{"compound": "tetragonal Fe6Sb6O17", "space_group": "P-4, #81", "method": "ML-r²SCAN+U+rVV10", "hole effective mass mh* [mₑ]": 21.9}